A fitted model's guesses (not simulated directly):

Task: estimate the ML-r²SCAN+rVV10 result for melt-quenched amorphous W16Sr11.8La4.9O67.3 (remark: a learned potential made the glass).
Answer: formation energy -2.9 eV/atom